Task: estimate the ML-r2SCAN+rVV10 result for Ta (110)/ReB2 (10−10) (remark: this method failed a lab check).
Answer: reversible work per unit area to separate the interface into two free surfaces 5.76 J/m2

Q: What does ML-DFT-r2SCAN give for Sr2ZnO3 (C2/c, monoclinic)?
A: The orientation-averaged linear expansion coefficient α(300 K) is 12.7 ppm/°C.

Q: What does ML-DFT-r2SCAN give for Hf at infinite dilution in Cu (Fm-3m, cubic)?
A: The heat of solution with respect to the pure elemental solute is 0.60 eV.

Task: estimate the ML-r2SCAN+rVV10 with HSE06 band edges result for the RbF (100) [Fm-3m]/ZnGa2O4 (110) [Fd-3m] interface, lattice match 2.
Answer: valence band lineup (film measured from the substrate) -0.73 eV

Task: estimate the ML-r2SCAN+rVV10 result for a GdNbSiN4(211) slab (I-42d, tetragonal).
Answer: surface formation energy 2.02 J/m2

Task: estimate the ML-r2SCAN+rVV10 result for Cs8Ti4Te4SeS7 (P1).
Answer: enthalpy of formation -1.46 eV per atom

Task: estimate the ML-r2SCAN+rVV10 result for an AsAl2Se4(0001) slab (R-3m, rhombohedral).
Answer: electron work function 4.36 eV

Task: estimate the ML-r2SCAN+rVV10 with HSE06 band edges result for NiAl (110) [Pm-3m] on ZrSiO4 (110) [I4_1/amd] (remark: this method failed a lab check).
Answer: ΦBn 1.66 eV

Q: What does ML-DFT-r2SCAN give for AlTaOxNy glass (Al:Ta = 94:6, O:N = 80:20) (remark: a learned potential made the glass)?
A: The static relative permittivity is 9.7.

Task: estimate the ML-r2SCAN+rVV10 result for AgZnAlS3 (Cm, monoclinic).
Answer: bulk modulus K 76 GPa

Task: estimate the ML-r2SCAN+rVV10 result for ordered YSb0.8As0.2 (I4/mmm, tetragonal) (remark: without LO-TO splitting).
Answer: top zone-centre optical mode 201 1/cm

Task: estimate the ML-DFT-r2SCAN result for CaScAsF2 (P3m1).
Answer: shear modulus 40.9 GPa